Ag3O4PdY (C2/c, No. 15) / ML-DFT (r2SCAN) / electron effective mass m* 1.02 mₑ
Fe7O16VZn3 (P-1, No. 2) / ML-r2SCAN+U / electron effective mass m* 6.6 mₑ